The following values are all machine-learning estimates of the named functional's results, rather than calculations or measurements. Some random noise has been added.

The estimated HSE06 prediction for the binding energy (positive if they attract) (between neutral defects) of the S$_\text{Ge}$–Hf$_\text{Ge}$ center in zinc blende SiGe (long-range-ordered alloy) is 0.56 eV.
For the energy of segregation (dopant at the optimal interface site minus dopant in the semiconductor) of a substitutional carbon atom at the plane of contact between Tl and Si(001) (remark: an idealized interface), estimated r2SCAN yields -0.2 eV.
Method: estimated r2SCAN; property: segregation energy per atom (most stable interface position minus a position inside the semiconductor); structure: an extra copper atom between lattice sites at the buried interface of GdSi₂-covered Si(110) (remark: an idealized interface); value: -1.4 eV.
In estimated HSE06, the stepwise interstitial binding energy associated with the Cl_i defect added to a vacancy decorated with three Sn on adjacent substitutional sites in diamond cubic Si (Fd-3m) (remark: all defects neutral) is about 2.62 eV.
Estimated HSE06 puts the pair binding energy (positive = bound) for neutral pair from neutral constituents for the Mn_i–Pd_i complex in tetragonal SnO at 0.5 eV.
The estimated r2SCAN result for the segregation energy of the Al/Si(111) interface with one scandium atom in an interstitial position (remark: an idealized interface) is -2.8 eV.
Result for the Pd-Ru pair (Pd<sub>i</sub>–Ru<sub>Zn</sub>) in OZn, estimated HSE06 level, complex binding energy (neutral defects, positive = bound): about 1.7 eV.
For selenium on the oxygen site complexed with chromium on the beryllium site (Se_O–Cr_Be) in bromellite (BeO), the complex binding energy for neutral pair from neutral constituents (energy released on pairing) at the estimated HSE06 level of theory is 0.8 eV.
Entry for the (Zr_Ge + Mnᵢ) complex in tetragonal GeO₂: estimated HSE06 binding energy (positive if they attract) (between neutral defects) = about 1.02 eV.
Based on estimated r2SCAN, the impurity-modified work of separation for the Bi(0001)/Ta-terminated TaB₂(0001) interface with chlorine at an areal density of 6.5 nm^-2 (remark: not checked against measurements) is estimated at 0.1 J m⁻².
With estimated r2SCAN, the interfacial dopant segregation energy for interstitial nickel at an interface site in the YPt₂ (relaxed from COD 2310882)/Si(110) stack (remark: an idealized interface) is about -0.8 eV.
When interstitial sulfur at the boundary between Ge(001) and a film of Mo₈P₅ (remark: an idealized interface) is treated with estimated r2SCAN, the dopant segregation energy (best interface site relative to the semiconductor interior, negative if the interface is preferred) is about -3.6 eV.
Within estimated r2SCAN, the dopant segregation energy for interstitial platinum at an interface site in the a-Lu₀.₈Nb₀.₂O₁.₇/Ge(001) stack (remark: an idealized interface; a learned potential made the glass) comes to about -0.7 eV.
With the estimated HSE06 functional, the binding energy (positive if they attract) (between neutral defects) for Be on Zn's site next to interstitial Pt in ZnTe (F-43m) works out to about 0.70 eV.
In this work, the pair binding energy (> 0 is attractive) for neutral defects for the $\mathrm{H_{i}}$-$\mathrm{H_{i}}$ associate in 2H-MoS$_2$ at the estimated HSE06 level is 1.08 eV.
If estimated HSE06 is used for a cluster of one As and one C substituted next to a vacancy in diamond cubic Si (Fd-3m), the resulting total binding energy (fully separated minus clustered, neutral charge states throughout) is about 2.26 eV.
For Cu(111) on MoO₃(100) with boron impurities at 4.6e14 cm⁻² where the two meet (remark: this method failed a lab check: a work of adhesion's change between two substrates), the estimated r²SCAN+rVV10 relaxed separation energy per unit area is about 1.54 J m⁻².
